V₂Co₉Al (P4/mmm, No. 123)
functional: ML-r²SCAN
compression modulus: 191 GPa

K₂YCa₃O₈ (P2₁/c, No. 14)
functional: ML-r2SCAN+U
compression modulus: 67 GPa

Cr₂Ir₃Zn (P4/mmm, No. 123)
functional: ML-r²SCAN
compression modulus: 236 GPa

CaZnSe2 (C2/m)
functional: ML-r2SCAN+rVV10
compression modulus: 45.3 GPa